# Neural-network predictions for materials that may not exist (not calculations)

NiCu6Si2 [P4/mmm] / ML-r2SCAN meta-GGA / R(450 nm): 51.2 %
SnS2 [R-3m], Sb on Sn's site, in the growth that favours it most / ML-r2SCAN+rVV10 with HSE06 band edges (remark: further charges may be stable) / defect formation energy at the valence band maximum (q = +1): -0.93 eV
BeCd7S8 [F-43m] / ML-r2SCAN+rVV10 / phonon free energy Fph(600 K): -152 meV/atom
BFe7N8 [Cm] / ML-r2SCAN meta-GGA / electron polaron stabilization energy: 51 meV
PZT 40/60 [Cmm2] / ML-r2SCAN meta-GGA / volume per atom: 13.6 Å³ per atom
AgCuAlF6 [P312], at 300 K / ML-r2SCAN+U / coherence contribution to lattice thermal conductivity in percent: 20.6
HoLaZn2Si2 [P-3m1] / ML-r2SCAN meta-GGA / imaginary part of the dielectric function at 633 nm: 18.9
Mg2BrCl3 [R-3m], S incorporated on the Cl sublattice / ML-DD-RSH-CAM (remark: further charges may be stable) / E_CBM - E(0/-): 4.52 eV
BaH2GeSe3S [P1] / ML-r2SCAN+rVV10 and r2SCAN / effective g33 along the optimum direction: 83 mV m/N
Al6FeV5 [Immm] / ML-r2SCAN meta-GGA / root-mean-square Fermi velocity: 2.19 ×10⁵ m/s
CdTlBSe3S [P1], at 300 K / ML-r2SCAN+rVV10 / median free path of the heat carriers: 29.0 nm
amorphous GaSnZnOx (Ga:Sn:Zn = 52:44:4) / ML-r2SCAN+rVV10 (remark: a learned potential made the glass) / average bond length: 1.988 Å